In place of calculations or measurements, all entries below give a machine-learned model's estimate of what the named method would yield. Some random noise has been added.

ML-HSE06 neutral-pair binding energy (positive when the pair is more stable than its separate neutral parts) for a single Li atom replacing Si in the first coordination shell of a single Zn interstitial in orthorhombic Si2N2O: 7.0 eV.
The ML-HSE06 value of the binding energy (neutral pair relative to its separate neutral parts, positive if bound) for the H interstitial and a single Bi atom replacing Al in adjacent positions in the Al2O3 (C2/m) lattice is 1.8 eV.
ML-HSE06 neutral-state binding energy for one F atom in an interstitial position next to Fe occupying one B site in BAs: about 1.4 eV.
Using ML-HSE06, we find that the pair dissociation energy (energy needed to split the neutral pair into isolated neutral defects) for a single Ru interstitial with interstitial C as its nearest neighbour in rhombohedral LaAlO3 is 4.4 eV.
If you need the pair binding energy for the product of the Pt interstitial falling into a vacancy on the Y sublattice in Y2O3 (remark: all defects neutral), ML-HSE06 gives 8.4 eV.
If you need the defect-defect binding energy for an extra Fe atom between lattice sites adjacent to an extra N atom between lattice sites in bulk 2H-MoS2 (remark: all defects neutral), ML-HSE06 gives 2.3 eV.
According to ML-HSE06, the neutral-pair binding energy for the nearest-neighbour pair of W substituting for Sr and one Bi atom in place of a host O atom in SrTiO3 (I4/mcm) equals about 4.7 eV.
If you need the defect binding energy (pair and separate parts all uncharged, positive means bound) for interstitial Pd immediately neighbouring C at a site normally held by O in SiO2 (P3221), ML-HSE06 gives 5.2 eV.
The ML-HSE06 functional places the pair binding energy for a single O interstitial in the first coordination shell of C at a site normally held by O in monoclinic ZrO2 (remark: all defects neutral) at 3.2 eV.
The pair dissociation energy (energy needed to split the neutral pair into isolated neutral defects) for the Sn_Ca substitutional defect immediately neighbouring one La atom in place of a host Ca atom in fluorite CaF2, according to ML-HSE06, is about 1.27 eV.
Method: ML-HSE06; property: pair binding energy; structure: an extra B atom between lattice sites and Bi on the C sublattice side by side in 4H-SiC (remark: all defects neutral); value: 0.07 eV.
With ML-HSE06, the pair binding energy (neutral charge states, negative if unbound) for the 1NN complex of B substituting for Si with the Fe interstitial in β-Si3N4 is 4.8 eV.
ML-HSE06 predicts the pair binding energy (neutral charge states, negative if unbound) for a single Cl interstitial and interstitial vanadium side by side in wurtzite BeO to be 5.1 eV.
Using ML-HSE06, we find that the neutral-pair binding energy (positive when the pair is more stable than its separate neutral parts) for polar orthorhombic HfO2 containing substitutional C on the O site and O at an interstitial site as nearest neighbours is 3.4 eV.
If ML-HSE06 is used for Zr substituting for Al immediately neighbouring the Pd_Al substitutional defect in AlAs (F-43m), the resulting neutral complex binding energy is about 0.6 eV.
